Every entry in this file is a machine-learned estimate of what the listed functional would return, not a calculated or measured result. Some random noise has been added.

We consider a Hf-for-Sn substitution adjacent to F at an interstitial site in rutile SnO2, for which the estimated hybrid DFT (HSE06) E_bind for neutral pair from neutral constituents (isolated defects minus complex) is 1.3 eV.
Within estimated hybrid DFT (HSE06), the binding energy Eb for neutral defects (positive if bound) for the S–Zn complex (S_{O}–Zn_{Mg}) in MgO comes to 1.56 eV.
Method: estimated hybrid DFT (HSE06); property: E_bind for neutral defects (positive = bound); structure: Bi on O's site next to Sn on Al's site in α-Al2O3 (R-3c); value: 4.13 eV.
Turning to a pair made of a Be-on-Zn substitution and an O vacancy defect in wurtzite zinc(II) oxide, the estimated hybrid DFT (HSE06) complex binding energy (neutral defects, > 0 is attractive) amounts to about -0.01 eV.
For vanadium substituting for Sc adjacent to a Na interstitial in C-type Sc₂O₃, the estimated hybrid DFT (HSE06) binding energy Eb (neutral pair from neutral constituents, positive = bound) is 0.7 eV.
Evaluating the binding energy (neutral defects, positive = bound) for interstitial Li next to interstitial Pt in zinc-blende GaP (F-43m) with estimated hybrid DFT (HSE06) gives 1.2 eV.
What does estimated hybrid DFT (HSE06) give for the association energy (isolated defects minus complex) for neutral defects of a Bi-for-Mg substitution paired with the Ni interstitial (Bi_Mg–Niᵢ) in B1 MgO? 1.8 eV.
The table lists the estimated hybrid DFT (HSE06) pairwise binding energy for a defect pair in 1L-WSe2 with one chlorine atom adsorbed on the sheet next to a single titanium adatom (remark: all defects neutral) as 4.0 eV.
Density functional theory with estimated hybrid DFT (HSE06) puts the pair binding energy for neutral pair from neutral constituents (positive means attraction) for interstitial Au next to interstitial B in zinc-blende GaP (F-43m) at 1.7 eV.
Property: binding energy (positive if they attract) (between neutral defects); system: the Fe_i-Cu_Al complex in rhombohedral perovskite lanthanum aluminum oxide; estimated hybrid DFT (HSE06) value: 3.8 eV.
Within the estimated hybrid DFT (HSE06) approximation, the pairing energy (isolated defects minus complex) for neutral defects for Se on F's site next to interstitial W in CaF2 (Fm-3m) takes the value 5.96 eV.
